Neural-network predictions (not calculations)

With ML-r2SCAN+rVV10 and r2SCAN, we obtain for Sr2Dy2Se3I4 in P3 a mean LO phonon frequency ω_LO of 18 meV.
Calculations on Ca2TeSe in Fm-3m with ML-r2SCAN+rVV10 and r2SCAN yield a mean LO phonon frequency ω_LO of 30 meV.
With ML-r2SCAN+rVV10 and r2SCAN, we obtain for CsScTe3Zn in #63 a mean LO phonon frequency ω_LO of 21 meV.
With ML-r2SCAN+rVV10 and r2SCAN, we obtain for HgN2Rb4 in #9 a mean LO phonon frequency ω_LO of 26 meV.
Calculations on Al2S3TeZn in #1 with ML-r2SCAN+rVV10 and r2SCAN yield a mean LO phonon frequency ω_LO of 44 meV.
With ML-r2SCAN, we obtain for O3SZn in #62 a mean LO phonon frequency ω_LO of 47 meV.
With ML-r2SCAN, we obtain for BiCoTe in #198 a mean LO phonon frequency ω_LO of 25 meV.
With ML-r2SCAN, we obtain for AgAuO2 in #63 a mean LO phonon frequency ω_LO of 33 meV.